| crystal | symmetry | functional | remark | result |
|---|---|---|---|---|
| junction between β-Ga2O3 and β-Al1.25In0.5Ga0.25O3 on a (010) β-Ga2O3 substrate | - | an ML model of a dielectric-dependent hybrid+SOC | this method failed a lab check | conduction band offset of the second layer with respect to the first layer 0.40 eV |
| Y8Ge2Te3Se6S | C2/m, #12 | ML-r²SCAN+rVV10 | - | E_f -1.85 eV atom⁻¹ |